Task: estimate the ML-r2SCAN+D3 result for amorphous Si16Ga9Se57S18 (remark: a learned potential made the glass).
Answer: predicted E_gap (excl. tail states) 1.8 eV

Q: What does ML-HSE06 hybrid DFT give for non-crystalline silicon strontium tantalum oxynitride (Si0.44Sr0.4Ta0.16O1.16N0.347) (remark: a learned potential made the glass)?
A: The predicted E_g including tail states is 4.1 eV.

Task: estimate the ML-r2SCAN meta-GGA result for non-crystalline Si0.57Y0.43Ox (remark: a learned potential made the glass).
Answer: predicted E_g including tail states 4.7 eV

Q: What does ML-HSE06 hybrid DFT give for non-crystalline Si0.48Sc0.37Y0.15Ox (remark: a learned potential made the glass)?
A: The predicted E_g including tail states is 5.6 eV.

Q: What does ML-r2SCAN+D3 give for non-crystalline Se0.45As0.31Ge0.24 (remark: a learned potential made the glass)?
A: The predicted E_gap (excl. tail states) is 1.5 eV.

Q: What does ML-HSE06 hybrid DFT give for non-crystalline Ge0.54Sc0.46Ox (remark: a learned potential made the glass)?
A: The predicted E_g including tail states is 4.9 eV.

Q: What does ML-r2SCAN+D3 give for non-crystalline S0.59Ge0.26N0.1Ga0.05 (remark: a learned potential made the glass)?
A: The predicted E_gap (excl. tail states) is 2.1 eV.

Task: estimate the ML-r2SCAN+D3 result for non-crystalline Se0.56Ge0.15Te0.15As0.14 (remark: a learned potential made the glass).
Answer: predicted E_gap (excl. tail states) 1.6 eV

Q: What does ML-HSE06 hybrid DFT give for non-crystalline As0.47Se0.33Si0.2 (remark: a learned potential made the glass)?
A: The predicted E_gap (excl. tail states) is 2.1 eV.

Task: estimate the ML-r2SCAN+D3 result for non-crystalline Te0.62Se0.23Ge0.1Si0.05 (remark: a learned potential made the glass).
Answer: predicted E_gap (excl. tail states) 1.1 eV

Q: What does ML-r2SCAN meta-GGA give for non-crystalline Si0.93Mg0.07Ox (remark: a learned potential made the glass)?
A: The predicted E_g including tail states is 4.9 eV.

Q: What does ML-HSE06 hybrid DFT give for non-crystalline silicon strontium oxynitride (Si0.91Sr0.09O1.057N0.569) (remark: a learned potential made the glass)?
A: The predicted E_g including tail states is 4.4 eV.

Task: estimate the ML-r2SCAN+D3 result for amorphous Te27Sb22Si51 (remark: a learned potential made the glass).
Answer: predicted E_gap (excl. tail states) 1.2 eV

Q: What does ML-r2SCAN+D3 give for non-crystalline Se0.53Ge0.26Sb0.21 (remark: a learned potential made the glass)?
A: The predicted E_gap (excl. tail states) is 1.4 eV.

Task: estimate the ML-r2SCAN meta-GGA result for non-crystalline tantalum oxynitride (TaO1.466N0.69) (remark: a learned potential made the glass).
Answer: predicted E_g including tail states 2.5 eV

Task: estimate the ML-HSE06 hybrid DFT result for non-crystalline Si0.63Al0.32Y0.05Ox (remark: a learned potential made the glass).
Answer: predicted E_g including tail states 5.9 eV